At the ML-r2SCAN+rVV10 with HSE06 band edges level, the Pb(100)–1L-MoSSe (S side down) interface (remark: this method failed a lab check) shows an electron barrier of 0.27 eV.

According to ML-r2SCAN+rVV10 with HSE06 band edges, the PtTe2–1L-MoS2 interface (remark: this method failed a lab check) has an electron barrier of 0.35 eV.

According to ML-r2SCAN+rVV10 with HSE06 band edges, the IrTe2–1L-WSi2N4 interface (remark: this method failed a lab check) has an electron barrier of 1.99 eV.

At the ML-r2SCAN+rVV10 with HSE06 band edges level, the Td-WTe2–1L-GeSe interface (remark: this method failed a lab check) shows an electron barrier of 1.45 eV.

At the ML-r2SCAN+rVV10 with HSE06 band edges level, the TiC(100)–1L-Sb2Te3 interface (remark: this method failed a lab check) shows an electron barrier of 0.01 eV.

At the ML-r2SCAN+rVV10 with HSE06 band edges level, the PdBi2–1L-SnSe interface (remark: this method failed a lab check) shows an electron barrier of 0.60 eV.

According to ML-r2SCAN+rVV10 with HSE06 band edges, the NiTe2–1L-PdSe2 interface (remark: this method failed a lab check) has an electron barrier of 0.92 eV.

At the ML-r2SCAN+rVV10 with HSE06 band edges level, monolayer GaSe on TaS2 (remark: this method failed a lab check) shows an electron barrier of 2.45 eV.

At the ML-r2SCAN+rVV10 with HSE06 band edges level, the PdBi2–1L-ZrNCl interface (remark: this method failed a lab check) shows an electron barrier of 0.14 eV.

According to ML-r2SCAN+rVV10 with HSE06 band edges, the In(001)–1L-WSi2N4 interface (remark: this method failed a lab check) has an electron barrier of 0.88 eV.

According to ML-r2SCAN+rVV10 with HSE06 band edges, the Al(100)–1L-SnSe2 interface (remark: this method failed a lab check) has an electron barrier of 0.29 eV.

At the ML-r2SCAN+rVV10 with HSE06 band edges level, the Fe(110)–1L-SnSe2 interface (remark: this method failed a lab check) shows an electron barrier of 0.38 eV.